Surrogate-model predictions

orthorhombic Ni<sub>2</sub>Ge(100)/monoclinic Bi<sub>2</sub>In<sub>4</sub>S<sub>9</sub>(001) interface by ML-estimated r²SCAN+rVV10 (remark: this method failed a lab check: work of separation) → ideal work of separation (W<sub>sep</sub>) 1.33 J/m²
tetragonal Nb<sub>5</sub>Se<sub>4</sub>(100)/cubic K<sub>2</sub>Te(110) interface by ML-estimated r²SCAN+rVV10 (remark: this method failed a lab check: work of separation) → ideal work of separation (W<sub>sep</sub>) 0.44 J/m²
Pbam Y4C5(110) on Fddd InOF(011) by ML-estimated r²SCAN+rVV10 (remark: this method failed a lab check: work of separation) → ideal work of separation (W<sub>sep</sub>) 2.48 J/m²
CuAu(101) on Ni<sub>2</sub>B(112) by ML-estimated r²SCAN+rVV10 (remark: this method has passed no lab check, and failed one on pairs that react) → separation work 2.99 J/m²
cubic Li<sub>2</sub>S(111)/cubic CdS(111)B interface by ML-estimated r²SCAN+rVV10 → ideal work of separation (W<sub>sep</sub>) 0.86 J/m²
tetragonal TiAlN<sub>2</sub>(001) [rock salt (100)]/rhombohedral KLaS<sub>2</sub>(10-14) interface by ML-estimated r²SCAN+rVV10 (remark: this method failed a lab check: work of separation) → ideal work of separation (W<sub>sep</sub>) 0.84 J/m²
P4/mmm MnPt(110) on P43212 Cu2S(100) by ML-estimated r²SCAN+rVV10 (remark: this method failed a lab check: work of separation) → ideal work of separation (W<sub>sep</sub>) 1.88 J/m²
hexagonal Cd(0001)/orthorhombic Cu<sub>2</sub>GeTe<sub>3</sub>(010) interface by ML-estimated r²SCAN+rVV10 → ideal work of separation (W<sub>sep</sub>) 0.55 J/m²
Cmcm TaB(001) on Fm-3m TiN(100) by ML-estimated r²SCAN+rVV10 → ideal work of separation (W<sub>sep</sub>) 3.16 J/m²
cubic Bi<sub>2</sub>Ir<sub>2</sub>O<sub>7</sub>(100)/cubic Cu<sub>3</sub>VS<sub>4</sub>(100) interface by ML-estimated r²SCAN+rVV10 (remark: this method failed a lab check: work of separation) → ideal work of separation (W<sub>sep</sub>) 1.09 J/m²
tetragonal Gd<sub>2</sub>BiO<sub>2</sub>(001)/hexagonal TaSi<sub>2</sub>(10-10) interface by ML-estimated r²SCAN+rVV10 → ideal work of separation (W<sub>sep</sub>) 2.64 J/m²
CuPd(110) on ZrN(110) by ML-estimated r²SCAN+rVV10 (remark: this method has passed no lab check, and failed one on pairs that react) → separation work 3.36 J/m²
Au(001) on Nb2O5(111) (B-type pentoxide structure) by ML-estimated r²SCAN+rVV10 (remark: this method failed a lab check: a work of adhesion's change between two substrates) → separation work 0.57 J/m²
Pm-3m BaMoO3(110) on R-3c Zr3O(0001) by ML-estimated r²SCAN+rVV10 → ideal work of separation (W<sub>sep</sub>) 3.24 J/m²
hexagonal Al<sub>5</sub>C<sub>3</sub>N(0001)/orthorhombic Ta<sub>3</sub>N<sub>5</sub>(110) interface by ML-estimated r²SCAN+rVV10 → ideal work of separation (W<sub>sep</sub>) 1.63 J/m²
cubic NiMnSb(111)/trigonal MgO<sub>2</sub>H<sub>2</sub>(0001) interface by ML-estimated r²SCAN+rVV10 (remark: this method failed a lab check: work of separation) → ideal work of separation (W<sub>sep</sub>) 0.7 J/m²
cubic Nb(100)/orthorhombic LaLuO<sub>3</sub>(001) interface by ML-estimated r²SCAN+rVV10 (remark: this method failed a lab check: work of separation) → ideal work of separation (W<sub>sep</sub>) 2.29 J/m²
Ag2BaSnSe4(001)/TlAgTe(100) by ML-estimated r²SCAN+rVV10 → ideal work of separation (W<sub>sep</sub>) 0.42 J/m²
cubic YIr<sub>2</sub>(110)/hexagonal Ti<sub>5</sub>Si<sub>3</sub>(10-11) interface by ML-estimated r²SCAN+rVV10 → ideal work of separation (W<sub>sep</sub>) 4.91 J/m²
I4/mcm Ta2Si(101) on Pm-3m MgAu(111) by ML-estimated r²SCAN+rVV10 → ideal work of separation (W<sub>sep</sub>) 2.74 J/m²
tetragonal La<sub>2</sub>BiO<sub>2</sub>(103)/W(110) (Im-3m) interface by ML-estimated r²SCAN+rVV10 → ideal work of separation (W<sub>sep</sub>) 1.99 J/m²
cubic TmTl(110)/tetragonal MoSi<sub>2</sub>(001) interface by ML-estimated r²SCAN+rVV10 → ideal work of separation (W<sub>sep</sub>) 2.6 J/m²
cubic ZrRu(110)/hexagonal CuS(0001) interface by ML-estimated r²SCAN+rVV10 → ideal work of separation (W<sub>sep</sub>) 3.08 J/m²
RuAl(110) on ScPO<sub>4</sub>(100) by ML-estimated r²SCAN+rVV10 (remark: this method failed a lab check: a work of adhesion's change between two substrates) → separation work 0.68 J/m²
cubic YAg(110)/cubic ZnTe(110) interface by ML-estimated r²SCAN+rVV10 (remark: this method failed a lab check: work of separation) → ideal work of separation (W<sub>sep</sub>) 1.54 J/m²
monoclinic Pd<sub>7</sub>Se<sub>2</sub>(001)/cubic HfRu(110) interface by ML-estimated r²SCAN+rVV10 → ideal work of separation (W<sub>sep</sub>) 3.72 J/m²
hexagonal SrPd<sub>5</sub>(10-10)/tetragonal V<sub>3</sub>B<sub>2</sub>(110) interface by ML-estimated r²SCAN+rVV10 → ideal work of separation (W<sub>sep</sub>) 4.85 J/m²
cubic ThN(111)/cubic Mo<sub>3</sub>Ga(111) interface by ML-estimated r²SCAN+rVV10 → ideal work of separation (W<sub>sep</sub>) 3.6 J/m²
YbIn(100)/BaSnF6(10-10) by ML-estimated r²SCAN+rVV10 (remark: this method failed a lab check: work of separation) → ideal work of separation (W<sub>sep</sub>) 2.62 J/m²
tetragonal Ta<sub>2</sub>B(101)/cubic MgAu(110) interface by ML-estimated r²SCAN+rVV10 → ideal work of separation (W<sub>sep</sub>) 2.76 J/m²
Fm-3m Ir(111) on R-3m PtCoO2(11-20) by ML-estimated r²SCAN+rVV10 → ideal work of separation (W<sub>sep</sub>) 2.9 J/m²
Pd(001) on Ti-ended CaTiO<sub>3</sub>(010) by ML-estimated r²SCAN+rVV10 (remark: this method failed a lab check: a work of adhesion's change between two substrates) → separation work 1.45 J/m²